The ML-estimated average atomic volume shown by CaFeClS2 is 21.1 Å³ per atom.

The ML-estimated thermal conductivity shown by Zn0.88Mn0.12Se is 1.78 W/(m K).

The ML-estimated highest zone-centre phonon frequency shown by SnBi6S10 is 270 cm⁻¹.

The ML-estimated refractive index n shown by Cs2Mg1.8Mn0.2Cr3O12 is 1.82.

The ML-estimated average atomic volume shown by cesium gadolinium sulfate is 15.12 Å³ per atom.

The ML-estimated bandgap shown by KRhSe2 is 1.26 eV.

The ML-estimated bandgap shown by Na2KEu0.9Er0.1Br6 (Fm-3m) is 2.69 eV.

The ML-estimated enthalpy of formation shown by Zr5Al2 (space group C2/c) is -0.41 eV per atom.

The ML-estimated elastic constant C11 shown by GdNi2B2Rh is 200 gigapascals.

The ML-estimated bandgap shown by In2.1Ag0.09Cu0.01Te4Cd0.8 is 1.08 eV.

The ML-estimated bandgap shown by LuWBrO4 is 3.60 eV.

The ML-estimated highest zone-centre phonon frequency shown by Sr2DyMn2Si6 is 420 cm⁻¹.

The ML-estimated bandgap shown by Ce0.75Sm0.25Zn3As3 (P63/mmc) is 0.09 eV.

The ML-estimated bandgap shown by C9H7S0.05Cr0.95O3 is 1.88 eV.

The ML-estimated bandgap shown by Ge2Sb1.95Bi0.05Te5 is 0.57 eV.

The ML-estimated bandgap shown by HfAl6Tl4S13 is 3.12 eV.